Estimates for ideal, clean interfaces

orthorhombic Zr2Se(010)/rhombohedral Ti8C5(0001) by ML-predicted r2SCAN+rVV10 -> separation work 4.04 J/m2
hexagonal Cr2AlC(0001)/trigonal BaMg2Bi2(10-11) by ML-predicted r2SCAN+rVV10 (remark: this method failed a lab check: work of separation) -> separation work 1.69 J/m2